# Surrogate-model predictions for known or invented materials (not calculations)

formula & symmetry & functional & electron-phonon resistivity at 300 K [micro-ohm cm] \\
\hline
Br1 Cs6 S1 & C2/m & ML-r²SCAN & 34.0 \\